Estimates, from a fitted model

Columns: ML-estimated band gap E_g [eV]; ML-estimated Debye temperature [K]; ML-estimated volume per atom [Å³]
Ca₂Al₆O₁₁ | 6.97 670 11.39
AlBa₄RbSe₆ | 2.97 180 32.6
YSeClO₄ | 4.92 310 17.23
MoO0.68Se1.32 | 1.45 280 17.71
Gd2Co0.9Sr0.1CrO6 | 1.55 440 11.52
CeLiO₂ | 2.79 420 13.12
WZn₂Cs₄I₁₂ | 1.45 100 42.4
AgTlS₂ | 1.31 170 25.0